# Output of a DFT surrogate for possibly hypothetical materials (not simulated directly)

ML-r2SCAN+rVV10 gives amorphous (ZnO)0.496(Al2O3)0.241(In2O3)0.203(Ga2O3)0.06 (remark: a learned potential made the glass) an energy of formation of -2.21 eV per atom. ML-r2SCAN+rVV10 with HSE06 band edges predicts that Pb2ZrTiO6 (110) [perovskite (100)] on GeF2 (011) has a barrier height for holes going from Pb2ZrTiO6 to GeF2 of 0.25 eV. ML-DFT (r2SCAN) predicts that a crystalline W3Cr electrode on a-HfO2, with 7 interfacial O atoms per nm² (remark: a learned potential made the glass) has a rigid work of separation of 2.73 J/m^2. ML-hybrid DFT (HSE06) predicts that a Nb atom occupying a Zr lattice site (Nb_Zr) in zirconium oxide (ZrO2) in P2_1/c (remark: further charges may be stable) has a (+/0) level relative to the valence band maximum of 3.69 eV. ML-DFT (r2SCAN) predicts that ZnAlF5 in C2/c has an effective hole mass of 4.4 m_0. ML-DFT (r2SCAN) gives intermetallic Pd7InBi2 in I4/mmm a Drude plasma energy ħΩ_p of 4.49 eV. ML-DFT (r2SCAN) predicts that intermetallic NbZnMgMn in I-4m2 has a G of 45.0 GPa. ML-DFT (r2SCAN) predicts that amorphous Co64Y7Si10B19 (remark: a learned potential made the glass) has an energy of formation of -0.12 eV per atom. ML-r2SCAN+rVV10 predicts that Rb2S3 (010) deposited on SiC (110) [F-43m] (remark: this method failed a lab check) has a work of separation of 0.96 J/m^2. ML-hybrid DFT (HSE06) gives titanium iron cobalt boride (Ti8FeCo10B) in P4/mmm a predicted band-gap energy of 0.00 eV. ML-r2SCAN+rVV10 gives calcium magnesium antimonide (Ca2MgSb2) in Cmc2_1 a G of 23.3 GPa. ML-r2SCAN with HSE06's shift gives amorphous (ZrO2)0.419(Al2O3)0.198(MgO)0.383 (remark: a learned potential made the glass; this method failed a lab check) a predicted band gap energy by the Tauc method of 5.44 eV.